Estimates, from a fitted model

# ML-estimated enthalpy of formation from the elements [eV atom⁻¹]; ML-estimated θ_D [K]; ML-estimated shear modulus G [GPa]; ML-estimated bulk modulus [gigapascals]
Na3Ru2, 0.27, 227, 15, 41.0
Rb3Y2GaF12, -3.69, 300, 22, 47.7
Ca0.21Zn0.79O, -2.09, 403, 38, 119
Si4Ni, -0.16, 552, 68, 133
PBrO, -1.07, 170, 7.8, 11.0
Be2Si, -0.08, 959, 110, 105
W3O, -0.36, 307, 120, 329
Cl6GeRb2, -1.66, 166, 6.8, 13.2
CaIr4O10, -1.13, 402, 71, 205
ZrN0.819Si0.091, -1.78, 548, 130, 216
NbFe0.86Cu1.14, -0.05, 389, 74, 181
FeCu4O5, -0.99, 357, 37, 132
TlICl2, -0.68, 108, 5.8, 13.8
Ti0.91Al0.09, -0.11, 421, 50, 104
ScBr3 (scandium bromide), -1.99, 165, 10, 15.5
MgCuNi, -0.15, 358, 44, 105
Sc0.4Ti0.6Al3, -0.44, 628, 79, 95
Ti(PH6)H, -0.03, 404, 15, 19.8
LiP4, -0.30, 373, 23, 31.2
AgLuF4, -3.23, 270, 28, 88
Ge4Sb2Te7, -0.19, 194, 21, 38.0
rhombohedral ZrCdO3 (R-3, rhombohedral), -2.80, 405, 54, 153
Na2Pd5, -0.14, 269, 39, 112
Zn2SO5, -1.74, 372, 28, 60
Co3Ga2(SiSe4)3, -0.56, 237, 23, 43.0
Tb2SSe2, -2.24, 248, 34, 71
Y6Nb23, 0.00, 214, 27, 128
La3As2P, -1.70, 279, 40, 78
CeCl3O12, -0.69, 265, 13, 27.9
ErAgS2, -1.52, 223, 24, 65
LuBiS3, -1.24, 206, 24, 48.9
SmFeS3, -1.48, 308, 37, 81